Q: What does ML-r²SCAN+rVV10 give for rhombohedral NaCr2Te4 (R-3m, no. 166)?
A: The plasma frequency ωp is 2.72 eV.

Q: What does ML-DFT-r2SCAN give for cubic Hf3TiSiNi9PW (P-43m, no. 215)?
A: The plasma frequency ωp is 2.28 eV.

Task: estimate the ML-DFT-r2SCAN result for monoclinic Nb2GaAs (P2_1/m, no. 11).
Answer: plasma frequency ωp 2.71 eV

Task: estimate the ML-DFT-r2SCAN result for orthorhombic La3Mn5GaCoPd3 (Cmcm, no. 63).
Answer: plasma frequency ωp 1.81 eV

Q: What does ML-DFT-r2SCAN give for tetragonal LaPd2Pt (P4/mmm, no. 123)?
A: The plasma frequency ωp is 4.56 eV.

Task: estimate the ML-DFT-r2SCAN result for monoclinic Hf3Te2Se2 (C2/m, no. 12).
Answer: plasma frequency ωp 2.79 eV

Q: What does ML-DFT-r2SCAN give for rhombohedral MnCr4CuRhAu2 (R-3m, no. 166)?
A: The plasma frequency ωp is 2.84 eV.

Q: What does ML-DFT-r2SCAN give for tetragonal CaFeIrP2 (I-4m2, no. 119)?
A: The plasma frequency ωp is 2.39 eV.

Q: What does ML-DFT-r2SCAN give for tetragonal Ba2WO4 (I4/mmm, no. 139)?
A: The plasma frequency ωp is 2.63 eV.

Task: estimate the ML-DFT-r2SCAN result for tetragonal Nb12AuGa3 (P4_1, no. 76).
Answer: plasma frequency ωp 2.67 eV

Task: estimate the ML-DFT-r2SCAN result for orthorhombic CoAgSi (Pnma, no. 62).
Answer: plasma frequency ωp 3.12 eV

Q: What does ML-DFT-r2SCAN give for tetragonal Mg2In2GaSnPt42 (P-42m, no. 111)?
A: The plasma frequency ωp is 3.98 eV.

Q: What does ML-DFT-r2SCAN give for orthorhombic NbNi4Te2 (Cmmm, no. 65)?
A: The plasma frequency ωp is 3.50 eV.

Task: estimate the ML-DFT-r2SCAN result for Ni2Pd3Cu4 (C2/m).
Answer: plasma frequency ωp 4.59 eV

Task: estimate the ML-DFT-r2SCAN result for Zr5Si2C3 (R-3m).
Answer: plasma frequency ωp 4.24 eV

Task: estimate the ML-DFT-r2SCAN result for cubic BaSrMg2 (Fm-3m, no. 225).
Answer: plasma frequency ωp 3.67 eV